{"compound": "CsTlAl2Cl8", "space_group": "R-3", "method": "ML-r²SCAN+SOC", "r2SCAN band gap with spin-orbit coupling [eV]": 5.1}
{"compound": "orthorhombic SeO3 (selenium trioxide)", "space_group": "No. 40", "method": "ML-r²SCAN+SOC", "r2SCAN band gap with spin-orbit coupling [eV]": 3.2}
{"compound": "monoclinic Au2Cl11Rb3", "space_group": "No. 14", "method": "ML-r²SCAN+SOC", "r2SCAN band gap with spin-orbit coupling [eV]": 1.8}
{"compound": "tetragonal ordered Mg0.5Zn0.5S", "space_group": "No. 115", "method": "ML-r²SCAN+SOC", "r2SCAN band gap with spin-orbit coupling [eV]": 3.2}